Approximate values from a learned model for possibly hypothetical materials (not calculations):

* BiSn₃Ni₁₂ [P4/mmm, no. 123]: ML-r2SCAN degree of transport spin polarisation 23 %
* ZnMoVP₂O₁₀H₂ [P1̄, no. 2]: ML-r2SCAN+U valence-band separation E_v1 − E_v2 within the VBM spin channel 0.066 eV
* ZnCa₂Sb₂(100) surface [Ibam, no. 72]: ML-r2SCAN+rVV10 estimated E_g,surf 0.27 eV
* HgV₂TlP₃O₁₅ [C2/m, no. 12]: ML-r2SCAN shifted to the HSE06 gap α at 589 nm (direct transitions only) 0.0 per μm